These calculated values have been blurred a little, so none is exact

polar orthorhombic HfO2 (space group Pca21, orthorhombic), (N_{O}–Sr_{Hf}) defect complex / approximate hybrid DFT (HSE06) / charge-state transition level (-/0) under the CBM 3.38 eV
wurtzite GaN (space group P63mc), interstitial F next to interstitial H / approximate hybrid DFT (HSE06) (remark: F_i–H_i(+2) can rearrange into a lower defect; F_i–H_i can rearrange into a lower defect) / charge-state transition level (+/2+) referenced to the VBM 0.02 eV